Approximate values from a learned model for possibly hypothetical materials

According to ML-r²SCAN+rVV10, B12H17GeS3 [P2_1] has a hole effective mass of 9.1 m_e.
According to ML-r2SCAN meta-GGA, PbPaF6 [Fm-3m] has a hole effective mass of 32.3 m_e.
According to ML-r2SCAN meta-GGA, Na3LiBeO3 [Cm] has a hole effective mass of 8.3 m_e.
At the ML-r2SCAN meta-GGA level, Lu3Mg4ZnGa7S20 [C2] shows a hole effective mass of 2.29 m_e.
According to ML-r2SCAN meta-GGA, BaNpN3 [C2/m] has a hole effective mass of 1.60 m_e.
At the ML-r2SCAN meta-GGA level, Y2ScV9O27 [P2_1/m] shows a hole effective mass of 10.3 m_e.
According to ML-r²SCAN+U, Ag2CoF4 [C2/m] has a hole effective mass of 6.0 m_e.
At the ML-r²SCAN+rVV10 level, C11H12IN [P2_1] shows a hole effective mass of 6.1 m_e.
According to ML-r²SCAN+rVV10, C5H12CdCl3N [Cc] has a hole effective mass of 5.9 m_e.
At the ML-r²SCAN+rVV10 level, Na4Ba3SrTi4Ta4O24 [R3m] shows a hole effective mass of 2.48 m_e.
At the ML-r²SCAN+U level, Cs3K3Fe3Br14 [P1] shows a hole effective mass of 17.6 m_e.
According to ML-r²SCAN+rVV10, CsCeCl5 [C2/c] has a hole effective mass of 5.5 m_e.
According to ML-r2SCAN meta-GGA, SbP2O7 [Pa-3] has a hole effective mass of 6.7 m_e.
At the ML-r²SCAN+U level, Mn2WO5 [P1] shows a hole effective mass of 5.2 m_e.
At the ML-r2SCAN meta-GGA level, SrMgSi2O6 [C2/c] shows a hole effective mass of 4.4 m_e.
According to ML-r2SCAN meta-GGA, Cd(BF4)F [C2/c] has a hole effective mass of 5.7 m_e.
At the ML-r²SCAN+rVV10 level, PbGe3Se4 [Pmn2_1] shows a hole effective mass of 0.42 m_e.
At the ML-r2SCAN meta-GGA level, LaTaF8 [P2_1/m] shows a hole effective mass of 16.3 m_e.
At the ML-r2SCAN meta-GGA level, Fr4Be7SiAu2Se4S8 [Pmmn] shows a hole effective mass of 0.99 m_e.
According to ML-r2SCAN meta-GGA, NaAlV(NO4)3 [R3c] has a hole effective mass of 6.5 m_e.
According to ML-r²SCAN+U, SrCaF4 [Cmc21] has a hole effective mass of 9.9 m_e.
According to ML-r²SCAN+rVV10, C6H6Se6U [Pnnm] has a hole effective mass of 3.8 m_e.
At the ML-r2SCAN meta-GGA level, Ba3Sn3Pd2F22 [P1] shows a hole effective mass of 38 m_e.
At the ML-r²SCAN+rVV10 level, CaIn2Se4 [P-42m] shows a hole effective mass of 1.26 m_e.